crystal, space group, system, theory, surface energy [J/m²]
Zr3TcN, Cmcm, (101) surface, ML-r²SCAN, 1.88
Bi3S3Se(001) slab, P21/m, -, ML-r2SCAN+rVV10, 0.26
ZrCoH3 (zirconium cobalt hydride), Cmcm, (011) surface, ML-r²SCAN, 1.36
AsOTa(001) slab, Pnma, -, ML-r²SCAN, 0.40